{"compound": "Y2Hf6Ni2Te3Au27", "space_group": "I-42m", "method": "ML-DFT-r2SCAN", "absorption cross section per unit volume of a small sphere in water from 400 to 700 nm [μm²/μm³]": 16}
{"compound": "Zn3PtAg2", "space_group": "P4/mmm", "method": "ML-DFT-r2SCAN", "absorption cross section per unit volume of a small sphere in water from 400 to 700 nm [μm²/μm³]": 28}
{"compound": "ScIr4In3", "space_group": "P4/mmm", "method": "ML-DFT-r2SCAN", "absorption cross section per unit volume of a small sphere in water from 400 to 700 nm [μm²/μm³]": 14}
{"compound": "MgCu8Sn2Pd", "space_group": "R3m", "method": "ML-DFT-r2SCAN", "absorption cross section per unit volume of a small sphere in water from 400 to 700 nm [μm²/μm³]": 17}
{"compound": "Ba2BiAl", "space_group": "R3m", "method": "ML-r2SCAN+rVV10", "absorption cross section per unit volume of a small sphere in water from 400 to 700 nm [μm²/μm³]": 17}
{"compound": "SrAu2Rh4", "space_group": "P42/mnm", "method": "ML-DFT-r2SCAN", "absorption cross section per unit volume of a small sphere in water from 400 to 700 nm [μm²/μm³]": 15}
{"compound": "Ti3ZnN", "space_group": "Pm-3m", "method": "ML-DFT-r2SCAN", "absorption cross section per unit volume of a small sphere in water from 400 to 700 nm [μm²/μm³]": 13}
{"compound": "Ba12Ir2Au5", "space_group": "C2/m", "method": "ML-DFT-r2SCAN", "absorption cross section per unit volume of a small sphere in water from 400 to 700 nm [μm²/μm³]": 35}
{"compound": "Tl2CuPd4Ga", "space_group": "P312", "method": "ML-DFT-r2SCAN", "absorption cross section per unit volume of a small sphere in water from 400 to 700 nm [μm²/μm³]": 22}
{"compound": "DyPtNb", "space_group": "P-62m", "method": "ML-DFT-r2SCAN", "absorption cross section per unit volume of a small sphere in water from 400 to 700 nm [μm²/μm³]": 15}
{"compound": "Y8P3S4", "space_group": "Cmm2", "method": "ML-r2SCAN+rVV10", "absorption cross section per unit volume of a small sphere in water from 400 to 700 nm [μm²/μm³]": 25}
{"compound": "Ta4NiSi", "space_group": "I422", "method": "ML-DFT-r2SCAN", "absorption cross section per unit volume of a small sphere in water from 400 to 700 nm [μm²/μm³]": 12}
{"compound": "SrMo6Te8", "space_group": "R-3", "method": "ML-r2SCAN+rVV10", "absorption cross section per unit volume of a small sphere in water from 400 to 700 nm [μm²/μm³]": 7.2}
{"compound": "Cr8Ga2FeSn2Mo8Pt", "space_group": "P4/mmm", "method": "ML-DFT-r2SCAN", "absorption cross section per unit volume of a small sphere in water from 400 to 700 nm [μm²/μm³]": 8.9}
{"compound": "Pd8Si2Cr", "space_group": "C2/m", "method": "ML-DFT-r2SCAN", "absorption cross section per unit volume of a small sphere in water from 400 to 700 nm [μm²/μm³]": 18}
{"compound": "Mg2Sn3Ga2", "space_group": "C2/m", "method": "ML-DFT-r2SCAN", "absorption cross section per unit volume of a small sphere in water from 400 to 700 nm [μm²/μm³]": 7.1}